formula  functional  remark  n-type Schottky barrier [eV]
monolayer HfSe2 on TiN(100)  ML-r²SCAN+rVV10 with HSE06 band edges  this method failed a lab check  0.14
monolayer SnS2 on WSi2(110)  ML-r²SCAN+rVV10 with HSE06 band edges  this method failed a lab check  0.37
monolayer GeS on Al(100)  ML-r²SCAN+rVV10 with HSE06 band edges  this method failed a lab check  0.91
monolayer GaSe on Fe(110)  ML-r²SCAN+rVV10 with HSE06 band edges  this method failed a lab check  0.85
Cu₃Au(111)/PdS₂ monolayer  ML-r²SCAN+rVV10 with HSE06 band edges  this method failed a lab check  0.53
monolayer PtSe2 on VTe2  ML-r²SCAN+rVV10 with HSE06 band edges  this method failed a lab check  0.81
Ni(100)/MoSi₂N₄ monolayer  ML-r²SCAN+rVV10 with HSE06 band edges  this method failed a lab check  0.01
Ir(110)/InSe monolayer  ML-r²SCAN+rVV10 with HSE06 band edges  this method failed a lab check  0.70
ZrC(100)/GeSe monolayer  ML-r²SCAN+rVV10 with HSE06 band edges  this method failed a lab check  1.08
monolayer BiOBr on RuAl(110)  ML-r²SCAN+rVV10 with HSE06 band edges  this method failed a lab check  -0.44
monolayer Sb2Te3 on ZrSiTe  ML-r²SCAN+rVV10 with HSE06 band edges  this method failed a lab check  0.39
NiAl(110)/MoTe₂ monolayer  ML-r²SCAN+rVV10 with HSE06 band edges  this method failed a lab check  0.54
monolayer PtTe2 on 1T-TaSe2  ML-r²SCAN+rVV10 with HSE06 band edges  this method failed a lab check  0.79
W(110)/Bi₂Se₃ monolayer  ML-r²SCAN+rVV10 with HSE06 band edges  this method failed a lab check  -0.43
Mg(0001)/MoSSe monolayer (Se side down)  ML-r²SCAN+rVV10 with HSE06 band edges  this method failed a lab check  0.59
Td-WTe₂/PdSe₂ monolayer  ML-r²SCAN+rVV10 with HSE06 band edges  this method failed a lab check  1.09
RhTe₂/MoSSe monolayer (Se side down)  ML-r²SCAN+rVV10 with HSE06 band edges  this method failed a lab check  1.19
Hf(0001)/ZrS₂ monolayer  ML-r²SCAN+rVV10 with HSE06 band edges  this method failed a lab check  0.61
monolayer h-BN on HfSiS  ML-r²SCAN+rVV10 with HSE06 band edges  this method failed a lab check  3.63
graphite/BiOI monolayer  ML-r²SCAN+rVV10 with HSE06 band edges  this method failed a lab check  -0.15
TaC(100)/PdSe₂ monolayer  ML-r²SCAN+rVV10 with HSE06 band edges  this method failed a lab check  0.77
monolayer HfSe2 on TiC(100)  ML-r²SCAN+rVV10 with HSE06 band edges  this method failed a lab check  0.24
monolayer GeSe on Cu3Au(111)  ML-r²SCAN+rVV10 with HSE06 band edges  this method failed a lab check  1.00
RhTe₂/SnS monolayer  ML-r²SCAN+rVV10 with HSE06 band edges  this method failed a lab check  1.53